Estimates, from a fitted model

ML-estimated lattice constant a [angstroms]:
L12 GdAl3 is 4.604
Cs0.85Rb0.15Tl0.9Cl3 (#225) is 10.63
ZrNiIn (#189) is 7.26
CePt3B0.23Si0.77 (#99) is 4.377
KF13 (Fm-3c) is 8.11
AgSrGaF6 (#136) is 6.120
TlTi (#129) is 3.485
Sr3AsAl3Si2O14 (P321) is 8.52